NaTh₂B₃N₆ in P-1; ML-r²SCAN+rVV10; formation energy from the elements: -1.50 eV per atom
TlAgNiH₄ in Pnna; ML-r²SCAN+U+rVV10; predicted bandgap energy: 1.26 eV
Rb₂Na₂SnGe₃H₆I₆ in R3, (41-50) surface plane; ML-r²SCAN+rVV10; surface energy γ: 0.22 J m-2
Ti₂TlCu₅O₈ in I4mm, copper–thallium anti-site defect pair, charge: 0; ML-DFT-r2SCAN; defect formation energy E_form of a closely spaced antisite pair: 1.39 eV